Estimates, from a fitted model

Columns: ML-estimated heat of formation [eV per atom]; ML-estimated incompressibility [GPa]; ML-estimated modulus of rigidity [gigapascals]
Zn2Co -0.10 109 48.9
TeMoO6 -1.5 69 76
Zr3P -1.0 128 63
CsFeCd2I7 -0.8 13.2 6.5
CaIF [No. 129] -3.0 24.2 15.1
terbium(III) selenide (Tb2Se3) -2.1 75 34.3
NiTi2O5 -2.8 179 79
MnAu3 -0.15 135 37.9
KMgN [No. 216] -0.44 59 34.3
C3IF17 -1.7 7.8 5.4
ZnSe6O13 -0.9 33.8 18.8
CuH2 [No. 14] 0.13 54 27.8
K3SF -1.9 26.5 15.7
BaAlCl5 -2.4 19.3 9.4
LaGe12 -0.13 74 39.2
Sn3Ir -0.30 108 50